Estimated by a model fitted to DFT

Compound & Space group & Case & Functional & Result \\
\hline
rhombohedral perovskite LaAlO$_3$ & - & defect pair of a Cd-on-Al substitution and a Sr-on-La substitution & ML-estimated DFT-HSE06 & complex binding energy for p-type limit, E$_F$ = E$_v$ (> 0 is attractive) 0.19 eV \\
Si2N2O & Cmc21 & B on Si's site next to interstitial F & ML-predicted DFT-HSE06 & complex binding energy for B$_{\mathrm{Si}}$′ + F$_{\mathrm{i}}$′ ⇌ (B$_{\mathrm{Si}}$-F$_{\mathrm{i}}$)′′ (> 0 is attractive) -0.71 eV \\